Estimated by a model fitted to DFT

{"formula": "bixbyite In2O3", "sg": "Ia-3", "case": "Ga-Ba pair (Ga(O)–Ba(In))", "xc": "surrogate HSE06", "E_bind (positive = bound) for Ba(In)^- + Ga(O)^3+ → (Ba(In)–Ga(O))^2+ [eV]": 1.98}
{"formula": "rutile SnO2", "sg": "P4_2/mnm", "case": "F-B pair (F(O)–B(Sn))", "xc": "estimated HSE06", "E_bind (positive = bound) for B(Sn)^0 + F(O)^+ → (B(Sn)–F(O))^+ [eV]": 0.8}
{"formula": "ferroelectric orthorhombic HfO2", "case": "Fe-Se pair (Fe(i)–Se(O))", "xc": "ML-estimated HSE06", "E_bind (positive = bound) for neutral pair from neutral constituents [eV]": 0.43}
{"formula": "ZnO", "case": "H-Fe pair (H(i)–Fe(Zn))", "xc": "ML-estimated HSE06", "E_bind (positive = bound) for neutral pair from neutral constituents [eV]": 0.26}
{"formula": "diamond cubic Si", "sg": "Fd-3m", "case": "S on Si's site next to interstitial Cr", "xc": "ML-estimated HSE06", "E_bind (positive = bound) for neutral pair from neutral constituents [eV]": 1.4}
{"formula": "alpha-Al2O3", "sg": "R-3c", "case": "Cl-Y pair (Cl(i)–Y(Al))", "xc": "ML-HSE06", "E_bind (positive = bound) for Fermi level in the middle of the gap [eV]": 0.55}
{"formula": "hafnon (HfSiO4)", "case": "Sn-Se pair (Sn(Hf)–Se(O))", "xc": "surrogate HSE06", "E_bind (positive = bound) for Se(O)^0 + Sn(Hf)^2- → (Se(O)–Sn(Hf))^2- [eV]": 0.69}
{"formula": "4H-SiC", "case": "F-Co pair (F(i)–Co(i))", "xc": "surrogate HSE06", "E_bind (positive = bound) for Co(i)^2+ + F(i)^- → (Co(i)–F(i))^+ [eV]": 1.53}
{"formula": "Ge", "case": "F-Mg pair (F(i)–Mg(Ge))", "xc": "ML-estimated HSE06", "E_bind (positive = bound) for neutral pair from neutral constituents [eV]": 1.55}
{"formula": "hexagonal La2O3", "sg": "P-3m1", "case": "W on La's site next to interstitial F", "xc": "ML-estimated HSE06", "E_bind (positive = bound) for W(La)^3- + F(i)^- → (W(La)–F(i))^4- [eV]": 0.03}
{"formula": "wurtzite AlN", "sg": "P63mc", "case": "In on Al's site next to O on N's site", "xc": "estimated HSE06", "E_bind (positive = bound) for neutral pair from neutral constituents [eV]": 0.75}
{"formula": "HfZrO4", "sg": "Pc", "case": "Ca-B pair (Ca(Zr)–B(Zr)), an ordered alloy", "xc": "surrogate HSE06", "E_bind (positive = bound) for B(Zr)^0 + Ca(Zr)^0 → (B(Zr)–Ca(Zr))^0 [eV]": 1.41}
{"formula": "α-quartz SiO2", "sg": "P3_221", "case": "P-Ge pair (P(Si)–Ge(Si))", "xc": "estimated HSE06", "E_bind (positive = bound) for Ge(Si)^0 + P(Si)^- → (Ge(Si)–P(Si))^- [eV]": 1.11}
{"formula": "beta-Ga2O3", "sg": "C2/m", "case": "interstitial F next to interstitial Li", "xc": "estimated HSE06", "E_bind (positive = bound) for F(i)^0 + Li(i)^+ → (F(i)–Li(i))^+ [eV]": 0.37}
{"formula": "InGaZnO4", "sg": "P2/m", "case": "O-B pair (O(i)–B(Ga)), an ordered alloy", "xc": "ML-predicted HSE06", "E_bind (positive = bound) for B(Ga)^0 + O(i)^0 → (B(Ga)–O(i))^0 [eV]": 0.62}
{"formula": "BN", "sg": "F-43m", "case": "F on N's site next to Zn on B's site", "xc": "ML-HSE06", "E_bind (positive = bound) for F(N)^+ + Zn(B)^- → (F(N)–Zn(B))^0 [eV]": 2.21}
{"formula": "2H-MoS2", "sg": "P63/mmc", "case": "Ga on Mo's site next to Li on Mo's site", "xc": "surrogate HSE06", "E_bind (positive = bound) for Ga(Mo)^0 + Li(Mo)^0 → (Ga(Mo)–Li(Mo))^0 [eV]": 1.12}
{"formula": "m-ZrO2", "case": "Hf-Ca pair (Hf(Zr)–Ca(Zr))", "xc": "estimated HSE06", "E_bind (positive = bound) for Ca(Zr)^2- + Hf(Zr)^0 → (Ca(Zr)–Hf(Zr))^2- [eV]": 0.02}
{"formula": "cubic Sc2O3", "sg": "Ia-3", "case": "N on O's site next to Ti on Sc's site", "xc": "surrogate HSE06", "E_bind (positive = bound) for neutral pair from neutral constituents [eV]": 2.67}
{"formula": "MgO", "case": "vacancy-Ge pair (V(Mg)–Ge(Mg))", "xc": "ML-predicted HSE06", "E_bind (positive = bound) for Ge(Mg)^2+ + V(Mg)^0 → (Ge(Mg)–V(Mg))^2+ [eV]": 0.73}
{"formula": "β-Si3N4", "sg": "P63/m", "case": "Lu on Si's site next to Na on Si's site", "xc": "ML-predicted HSE06", "E_bind (positive = bound) for Lu(Si)^0 + Na(Si)^0 → (Lu(Si)–Na(Si))^0 [eV]": 1.25}
{"formula": "wurtzite GaN", "sg": "P63mc", "case": "Si on Ga's site next to interstitial Ni", "xc": "surrogate HSE06", "E_bind (positive = bound) for Si(Ga)^+ + Ni(i)^0 → (Si(Ga)–Ni(i))^+ [eV]": 0.05}
{"formula": "AlAs", "case": "Mo-Ca pair (Mo(Al)–Ca(Al))", "xc": "surrogate HSE06", "E_bind (positive = bound) for neutral pair from neutral constituents [eV]": 1.42}